monoclinic Al18 Ga9 Mo2 Ni4 Sc3 (space group C2/m, no. 12) / ML-DFT (r2SCAN) / reflectance (450 nm) 57.6 %
K2SrMgHgAs6 (space group P-1) / ML-r²SCAN + spin-orbit coupling / valence spin splitting coefficient α 0.0000 eV Å
hexagonal Mg3 Mo3 Ni1 Zn3 Zr3 (space group P63/mmc, no. 194) / ML-DFT (r2SCAN) / sunlight absorbed by an opaque piece 39.9 %
tetragonal Am1 As1 Nb1 Zr2 (space group P4/mmm, no. 123) / ML-DFT (r2SCAN) / reflectance (633 nm) 55.6 %